compound	theory	phonon-limited resistivity at 300 K [μΩ cm]
half-Heusler TiPdSb	ML-GGA-PBEsol	118